# Neural-network predictions

Q: What does ML-DFT-r2SCAN give for Sc<sub>2</sub>MgRh<sub>4</sub>In (#99)?
A: The predicted band-gap energy is 0.0 eV.

Task: estimate the ML-r2SCAN+rVV10 with HSE06 band edges result for the HoTe(100) (Fm-3m)/AlGaP<sub>2</sub>(100) (P-4m2) [zincblende (110)] interface (remark: this method failed a lab check; 4f levels left out).
Answer: n-SBH 0.9 eV

Task: estimate the ML-r2SCAN+rVV10 with HSE06 band edges result for a ZrN(100) contact to ML GaSe (remark: this method failed a lab check).
Answer: n-SBH 0.5 eV

Task: estimate the ML-PBEsol + SOC result for TaTe3 (Cmcm).
Answer: room-temperature resistivity 53 μΩ cm

Q: What does ML-DFT-r2SCAN give for ZrRuGa3 (Pm-3m)?
A: The room-temperature resistivity is 45 μΩ cm.

Task: estimate the ML model of a dielectric-dependent hybrid + SOC result for BiScO3/NaTaO3 on Ba0.5Pb0.5SnO3(001) (remark: this method failed a lab check).
Answer: valence band offset of the first layer with respect to the second layer 0.5 eV

Task: estimate the ML-r2SCAN+rVV10 with HSE06 band edges result for BeO(10-10) (P6<sub>3</sub>mc) on top of BaHBr(001) (P4/nmm).
Answer: valence band offset of the film with respect to the substrate -2.1 eV

Q: What does ML-r2SCAN+U+rVV10 give for CsK6Fe5Cl18 (C2)?
A: The hole eff. mass is 23 m_e.

Task: estimate the ML-DFT-r2SCAN result for the amorphous HfO<sub>2</sub>–crystalline TiWC<sub>2</sub> interface, with 2 interfacial O atoms per nm² (remark: a learned potential made the glass).
Answer: unrelaxed work of separation 3.1 J m⁻²

Task: estimate the ML-DFT-r2SCAN result for Si<sub>4</sub>O<sub>2</sub>F<sub>12</sub> (#14).
Answer: ε<sub>elec</sub> from r2SCAN 1.9

Task: estimate the ML-DD-RSH-CAM result for Sc on S's site in CuCdGaS3 (Cm) (remark: further charges may be stable).
Answer: acceptor ionization energy (0/-) 1.9 eV

Task: estimate the ML-r2SCAN+rVV10 result for a-Nb<sub>0.43</sub>Ta<sub>0.39</sub>Zr<sub>0.18</sub>O<sub>2.41</sub> (remark: a learned potential made the glass).
Answer: energy of formation -3.0 eV atom⁻¹

Task: estimate the ML-DFT-r2SCAN result for Mg<sub>4</sub>Au<sub>7</sub>P<sub>6</sub> (#38).
Answer: room-temperature resistivity 80 μΩ cm

Task: estimate the ML-DFT-r2SCAN result for amorphous Fe<sub>0.55</sub>Ta<sub>0.31</sub>Zr<sub>0.14</sub> alloy (remark: a learned potential made the glass).
Answer: dens. 11.0 g/cm³

Q: What does ML-r2SCAN+rVV10 give for a-Ge<sub>0.87</sub>B<sub>0.13</sub>O<sub>1.94</sub> (remark: a learned potential made the glass)?
A: The dens. is 3.4 g/cm³.

Q: What does ML-DFT-r2SCAN give for the (100) W<sub>3</sub>MnN<sub>4</sub> surface (#25)?
A: The surface energy γ is 2.4 J m⁻².